{"formula": "Si0.75Ge0.15625Sn0.09375/SiGe (Ge fraction 0.59375) interface (substrate: Ge(110))", "xc": "ML-HSE06 with spin–orbit coupling", "remark": "this method failed a lab check", "barrier height for electrons going from the first layer to the second layer [eV]": 0.1}